{"compound": "LiInBi₂Au₅ intermetallic", "space_group": "P4/mmm, tetragonal", "method": "ML-DFT (r2SCAN)", "reflectance at 450 nm [%]": 68.1}
{"compound": "Ac₃MgAg₅Rh intermetallic", "space_group": "P4/mmm, tetragonal", "method": "ML-DFT (r2SCAN)", "reflectance at 450 nm [%]": 50.6}
{"compound": "AgSn₃ intermetallic", "space_group": "P2₁/m, monoclinic", "method": "ML-DFT (r2SCAN)", "reflectance at 450 nm [%]": 78.2}
{"compound": "SrPdCuIn intermetallic", "space_group": "P1, triclinic", "method": "ML-DFT (r2SCAN)", "reflectance at 450 nm [%]": 44.8}
{"compound": "ZnIn₂Rh₃Au₉ intermetallic", "space_group": "C2/m, monoclinic", "method": "ML-DFT (r2SCAN)", "reflectance at 450 nm [%]": 51.8}
{"compound": "CrRhPt₂ intermetallic", "space_group": "P4/mmm, tetragonal", "method": "ML-DFT (r2SCAN)", "reflectance at 450 nm [%]": 65.7}
{"compound": "silver gold carbide Ag₃AuC", "space_group": "C2/m, monoclinic", "method": "ML-DFT (r2SCAN)", "reflectance at 450 nm [%]": 49.2}
{"compound": "YMnCu₂ intermetallic", "space_group": "R-3m, rhombohedral", "method": "ML-DFT (r2SCAN)", "reflectance at 450 nm [%]": 47.4}
{"compound": "titanium tantalum oxide TiTa₂O₂", "space_group": "R-3m, rhombohedral", "method": "ML-DFT (r2SCAN)", "reflectance at 450 nm [%]": 49.9}
{"compound": "MnRh₃Pd₄ intermetallic", "space_group": "Im-3m, cubic", "method": "ML-DFT (r2SCAN)", "reflectance at 450 nm [%]": 66.7}
{"compound": "Mo₃SnInTlNd", "space_group": "I-4m2, tetragonal", "method": "ML-DFT (r2SCAN)", "reflectance at 450 nm [%]": 54.0}
{"compound": "Sn₅PTe₄", "space_group": "Imm2, orthorhombic", "method": "ML-r2SCAN+rVV10", "reflectance at 450 nm [%]": 69.3}
{"compound": "Pt₅Cu₂V₂Mn₂O₅", "space_group": "P-4m2, tetragonal", "method": "ML-DFT (r2SCAN)", "reflectance at 450 nm [%]": 46.5}
{"compound": "Ga₄Co₂Cu₉Au₅ intermetallic", "space_group": "Fmm2, orthorhombic", "method": "ML-DFT (r2SCAN)", "reflectance at 450 nm [%]": 58.3}
{"compound": "Mn₂V₇GaRu₆ intermetallic", "space_group": "Imm2, orthorhombic", "method": "ML-DFT (r2SCAN)", "reflectance at 450 nm [%]": 62.4}
{"compound": "Ta₁₄Ge₇Ir₄", "space_group": "Fmmm, orthorhombic", "method": "ML-DFT (r2SCAN)", "reflectance at 450 nm [%]": 51.4}
{"compound": "USTe", "space_group": "I4/mmm, tetragonal", "method": "ML-DFT (r2SCAN)", "reflectance at 450 nm [%]": 35.2}
{"compound": "MgPd₄CuBi₂ intermetallic", "space_group": "P-1, triclinic", "method": "ML-DFT (r2SCAN)", "reflectance at 450 nm [%]": 51.9}
{"compound": "cesium europium sulfide CsEuS₂", "space_group": "R-3m, rhombohedral", "method": "ML-r2SCAN+rVV10", "reflectance at 450 nm [%]": 13.8}
{"compound": "Pt₃Pd₃Al₁₀Sr₂Ba₂", "space_group": "Cmmm, orthorhombic", "method": "ML-DFT (r2SCAN)", "reflectance at 450 nm [%]": 41.6}
{"compound": "AuAg₁₆Ni₆Ga₇La", "space_group": "C2/m, monoclinic", "method": "ML-DFT (r2SCAN)", "reflectance at 450 nm [%]": 58.7}
{"compound": "Ag₂₁NiYCa₈Sr₁₄N₂₈", "space_group": "C2, monoclinic", "method": "ML-DFT (r2SCAN)", "reflectance at 450 nm [%]": 27.9}
{"compound": "yttrium zinc nickel germanide Y₄ZnNiGe₂", "space_group": "P4₂/nmc, tetragonal", "method": "ML-DFT (r2SCAN)", "reflectance at 450 nm [%]": 43.5}
{"compound": "copper cobalt vanadium sulfide CuCoV₄S₈", "space_group": "F-43m, cubic", "method": "ML-DFT (r2SCAN)", "reflectance at 450 nm [%]": 32.8}
{"compound": "Y₂Rh₃Ga₅ intermetallic", "space_group": "Ibam, orthorhombic", "method": "ML-DFT (r2SCAN)", "reflectance at 450 nm [%]": 45.1}
{"compound": "TaNi₄ intermetallic", "space_group": "I4/m, tetragonal", "method": "ML-DFT (r2SCAN)", "reflectance at 450 nm [%]": 58.2}
{"compound": "BiLa₆P₃S₂", "space_group": "C2/m, monoclinic", "method": "ML-DFT (r2SCAN)", "reflectance at 450 nm [%]": 29.9}
{"compound": "calcium yttrium arsenide CaYAs", "space_group": "I4/mmm, tetragonal", "method": "ML-r2SCAN+rVV10", "reflectance at 450 nm [%]": 34.4}
{"compound": "Ca₈YPd₆ intermetallic", "space_group": "R-3, rhombohedral", "method": "ML-DFT (r2SCAN)", "reflectance at 450 nm [%]": 42.4}
{"compound": "Ti₃BeGa₃ intermetallic", "space_group": "C2/m, monoclinic", "method": "ML-DFT (r2SCAN)", "reflectance at 450 nm [%]": 44.9}
{"compound": "TmPtGa", "space_group": "Pnma", "method": "ML-DFT (r2SCAN)", "reflectance at 450 nm [%]": 42.3}
{"compound": "Ti₃La₂Al intermetallic", "space_group": "P4/mmm, tetragonal", "method": "ML-DFT (r2SCAN)", "reflectance at 450 nm [%]": 58.5}